Estimates, from a fitted model

compound | ML-estimated elastic constant C11 [gigapascals]
SbS is 47.8
Ag8CdP4S15 is 56
PbMg0.49Nb0.51O3 is 176
S0.97ClO0.03 is 9.1
W2InMn is 248
Tb0.4Hf0.6 is 115
Ca0.01Mg0.0094Mn0.98Zn0.0006CO3 is 223
Al0.8Ga2.528Fe3.792W0.88 is 255
TiB1.77Te0.2 is 476
TiZrMo is 184
Nb0.45Mo0.55 is 373
Cd0.98Sr0.02O is 209
DyS4V is 103
Ni0.3Rh0.7 is 366
RbY is 14.0